Predictions of a model fitted to DFT for real and hypothetical materials (not first-principles results).

Formula	Functional	Remark	n-type barrier height [eV]
rock-salt magnesium oxide (100) covered by cubic ZrIr3(111), fit 2	ML-r2SCAN+rVV10 with HSE06 band edges	this method failed a lab check	3.51
orthorhombic Ag2BaSnS4(001) covered by cubic ScPd3(100)	ML-r2SCAN+rVV10 with HSE06 band edges	this method failed a lab check	0.88
hexagonal cadmium sulfide (10-10) covered by cubic LaZn(111)	ML-r2SCAN+rVV10 with HSE06 band edges	this method failed a lab check	-0.07
P63mc Ru7B3(0001) on R-3m RbSmS2(10-14)	ML-r2SCAN+rVV10 with HSE06 band edges	this method failed a lab check; 4f levels left out	0.85
Fm-3m VH2(111) on P21/m V2O5(001)	ML-r2SCAN+rVV10 with HSE06 band edges	this method failed a lab check	0.35
hexagonal zinc oxide (10-10) covered by tetragonal tantalum arsenide (001)	ML-r2SCAN+rVV10 with HSE06 band edges	this method failed a lab check	-0.14
cubic cesium bromide (110) covered by cubic cobalt monosilicide (100), fit 2	ML-r2SCAN+rVV10 with HSE06 band edges	this method failed a lab check	2.32
rhombohedral molybdenum disulfide (0001) covered by tetragonal NbPd3(112)	ML-r2SCAN+rVV10 with HSE06 band edges	this method failed a lab check	0.56
cubic potassium oxide (111) covered by cubic SrPd2(110)	ML-r2SCAN+rVV10 with HSE06 band edges	this method failed a lab check	0.84
Pbcn FeAl3Si2(110) on I-42m Cu2CdSiTe4(001)	ML-r2SCAN+rVV10 with HSE06 band edges	this method failed a lab check	0.52
tetragonal Ba4As2O(001) covered by orthorhombic platinum monogermanide (001)	ML-r2SCAN+rVV10 with HSE06 band edges	this method failed a lab check	0.42
Pa-3 CuS2(100) on Pnma LaLuO3(001)	ML-r2SCAN+rVV10 with HSE06 band edges	this method failed a lab check	4.58
monoclinic gallium oxide (100) covered by cubic SrPd2(100)	ML-r2SCAN+rVV10 with HSE06 band edges	this method failed a lab check	0.08
cubic copper tantalum sulfide (110) covered by orthorhombic chrome carbide (001)	ML-r2SCAN+rVV10 with HSE06 band edges	this method failed a lab check	1.08
cubic potassium bromide (100) covered by tetragonal tantalum arsenide (001)	ML-r2SCAN+rVV10 with HSE06 band edges	this method failed a lab check	0.58
Fm-3m Rh(111) on P63mc CdSe(10-10)	ML-r2SCAN+rVV10 with HSE06 band edges	this method failed a lab check	0.08